Surrogate-model predictions

CuI (111)A (F-43m) covered by Cs (111) (Im-3m) by ML-r2SCAN+rVV10 (remark: this method failed a lab check: work of separation) → work of separation W_sep 0.91 J m-2
Rb2Te (111) (Fm-3m) covered by Ba3V2O8 (0001) (R-3m) by ML-r2SCAN+rVV10 → work of separation W_sep 0.7 J m-2
YGe3 (010) (Cmcm) covered by TbTe (100) (Fm-3m) by ML-r2SCAN+rVV10 → work of separation W_sep 1.47 J m-2
P6/mmm TiB2(0001) on I41/a CaZnF4(101) by ML-r2SCAN+rVV10 (remark: this method failed a lab check: work of separation) → work of separation W_sep 3 J m-2
Cmcm CaPtO3(110) on Fd-3m C(110) by ML-r2SCAN+rVV10 → work of separation W_sep 2.84 J m-2
CuAlSe2 (101) (I-42d) covered by Ti3AlC2 (0001) (P6_3/mmc) by ML-r2SCAN+rVV10 (remark: this method failed a lab check: work of separation) → work of separation W_sep 2.49 J m-2
PtSi (100) (Pnma) covered by SrMg (100) (Pm-3m) by ML-r2SCAN+rVV10 → work of separation W_sep 2.79 J m-2
Hf3AlN (001) (Cmcm) covered by SrRuO3 (010) (Pnma) by ML-r2SCAN+rVV10 → work of separation W_sep 4.91 J m-2
C2/m NbSb2(20-1) on Pm-3m ZrRu(100) by ML-r2SCAN+rVV10 → work of separation W_sep 3.04 J m-2
YOF (0001) (R-3m) covered by Cs2GeF6 (111) (Fm-3m) by ML-r2SCAN+rVV10 → work of separation W_sep 0.26 J m-2
AlTi4N3 (0001) (P6_3/mmc) covered by ScPd3 (111) (Pm-3m) by ML-r2SCAN+rVV10 → work of separation W_sep 4.42 J m-2
KPrO2 (10-14) (R-3m) covered by PrHg (110) (Pm-3m) by ML-r2SCAN+rVV10 (remark: this method failed a lab check: work of separation) → work of separation W_sep 0.71 J m-2
UO2F2 (0001) (R-3m) covered by Ti5Te4 (110) (I4/m) by ML-r2SCAN+rVV10 (remark: this method failed a lab check: work of separation) → work of separation W_sep 0.7 J m-2
V2GaC (0001) (P6_3/mmc) covered by B13C2 (01-12) (R-3m) by ML-r2SCAN+rVV10 → work of separation W_sep 6.39 J m-2
LaPt2 (110) (Fd-3m) covered by TiH2 (112) (I4/mmm) by ML-r2SCAN+rVV10 → work of separation W_sep 2.4 J m-2
Nb5Si3 (100) (I4/mcm) covered by HoTl (100) (Pm-3m) by ML-r2SCAN+rVV10 → work of separation W_sep 3.39 J m-2